Ca₂CrAsO₆ [I4/m]
functional: ML-r²SCAN+U shifted to the HSE06 gap
RI at 589 nm (along c): 2.04

Ba₂PtO₄ [Fddd]
functional: ML-r²SCAN shifted to the HSE06 gap
RI at 589 nm (along c): 2.27